Approximate values from a learned model for real and hypothetical materials (not calculations).

Task: estimate the ML-r2SCAN meta-GGA result for CdCrO4 [#12].
Answer: E_form -1.69 eV/atom

Q: What does ML-r2SCAN+U give for Ca5NiRh4(CO2)2(CO3)12 [#2]?
A: The predicted VBM–CBM gap is 1.89 eV.